Estimated by a model fitted to DFT

Formula  Symmetry  System  Method  Result
cubic diamond (carbon)  -  P(C)–Na(i) center  ML-estimated HSE06  association energy for P(C)× + Na(i)• + 2 e⁻ → (P(C)–Na(i))′ (energy released on pairing) 1.75 eV
rutile germania  #136  H(i)–Ni(i) center  surrogate HSE06  association energy for H(i)• + Ni(i)× → (H(i)–Ni(i))• (energy released on pairing) 0.43 eV
hexagonal boron nitride  -  F(N)–Y(B) center  ML-estimated HSE06  association energy for E_F at midgap (energy released on pairing) 2.81 eV
ferroelectric orthorhombic hafnia  -  Sn(Hf)–N(i) center  ML-predicted HSE06  association energy for Sn(Hf)× + N(i)•••• → (Sn(Hf)–N(i))•••• (energy released on pairing) 0.5 eV
monoclinic gallium(III) oxide  -  Al(Ga)–Cu(Ga) center  ML-predicted HSE06  association energy for Al(Ga)× + Cu(Ga)• → (Al(Ga)–Cu(Ga))• (energy released on pairing) 0.05 eV
alpha-quartz SiO2  P3221  Be on Si's site next to Hf on Si's site  surrogate HSE06  association energy for neutral defects (energy released on pairing) 1.21 eV
zinc-blende GaAs  F-43m  Se on As's site next to Si on Ga's site  ML-HSE06  association energy for Se(As)• + Si(Ga)• → (Se(As)–Si(Ga))•• (energy released on pairing) -0.57 eV
wurtzite AlN  P63mc  Ga on Al's site next to K on Al's site  ML-HSE06  association energy for neutral defects (energy released on pairing) 0.16 eV
wurtzite GaN  P63mc  vacancy of Ga next to interstitial N  ML-HSE06  association energy for V(Ga)• + N(i)• → (V(Ga)–N(i))•• (energy released on pairing) 3.9 eV
HZO  #7  B(Hf)–P(Hf) center, alloy in an ordered configuration  surrogate HSE06  association energy for E_F at midgap (energy released on pairing) 0.98 eV
IGZO  #10  Ag(Zn)–Hf(In) center, alloy in an ordered configuration  ML-estimated HSE06  association energy for Ag(Zn)′ + Hf(In)• → (Ag(Zn)–Hf(In))× (energy released on pairing) 0.43 eV
alpha-Al2O3  R-3c  P on O's site next to Sn on Al's site  estimated HSE06  association energy for P(O)•••• + Sn(Al)• → (P(O)–Sn(Al))••••• (energy released on pairing) -1.21 eV
wurtzite BeO  P63mc  B on Be's site next to I on O's site  estimated HSE06  association energy for E_F at the VBM (energy released on pairing) -0.77 eV
zincblende silicon carbide  -  F(i)–Mn(i) center  ML-HSE06  association energy for E_F at midgap (energy released on pairing) 1.56 eV
zincblende gallium phosphide  #216  Se(P)–Li(i) center  ML-predicted HSE06  association energy for E_F at the VBM (energy released on pairing) -0.43 eV
2H-tungsten diselenide  -  Ge(W)–Na(i) center  surrogate HSE06  association energy for Ge(W)′ + Na(i)• → (Ge(W)–Na(i))× (energy released on pairing) 0.44 eV
2H-molybdenum disulphide  -  Nb(Mo)–Y(Mo) center  ML-HSE06  association energy for Nb(Mo)′ + Y(Mo)′′ → (Nb(Mo)–Y(Mo))′′′ (energy released on pairing) -0.87 eV
monoclinic ZrO2  P21/c  Mn on Zr's site next to interstitial Fe  surrogate HSE06  association energy for E_F at the CBM (energy released on pairing) 0.43 eV
beta-silicon nitride  -  Mg(Si)–Na(i) center  estimated HSE06  association energy for Mg(Si)× + Na(i)• → (Mg(Si)–Na(i))• (energy released on pairing) 0.56 eV